{"compound": "orthorhombic Ca₂AlNbO₆", "space_group": "Amm2", "system": "temperature: 300 K", "method": "ML-r2SCAN", "heat-capacity-weighted anharmonic linewidth (% of frequency)": 2.79}
{"compound": "AgInTeSe", "space_group": "Cc", "system": "at 300 K", "method": "ML-r²SCAN+rVV10", "heat-capacity-weighted anharmonic linewidth (% of frequency)": 5.61}
{"compound": "tetragonal Mg₃Sn₂O₇", "space_group": "I4/mmm", "system": "temperature: 300 K", "method": "ML-r2SCAN", "heat-capacity-weighted anharmonic linewidth (% of frequency)": 4.10}
{"compound": "hexagonal WSeS", "space_group": "P6̄m2", "system": "temperature: 300 K", "method": "ML-r²SCAN+rVV10", "heat-capacity-weighted anharmonic linewidth (% of frequency)": 0.17}
{"compound": "BaTmIO6", "space_group": "P312", "system": "at 300 K", "method": "ML-r2SCAN", "heat-capacity-weighted anharmonic linewidth (% of frequency)": 1.55}
{"compound": "Ba2As2O7", "space_group": "P-1", "system": "at 300 K", "method": "ML-r2SCAN", "heat-capacity-weighted anharmonic linewidth (% of frequency)": 4.52}
{"compound": "monoclinic Li₃MnSbO₆", "space_group": "C2", "system": "temperature: 300 K", "method": "ML-r²SCAN+U", "heat-capacity-weighted anharmonic linewidth (% of frequency)": 3.08}
{"compound": "Cs3Ru(O2)4", "space_group": "I-42m", "system": "at 300 K", "method": "ML-r2SCAN", "heat-capacity-weighted anharmonic linewidth (% of frequency)": 6.77}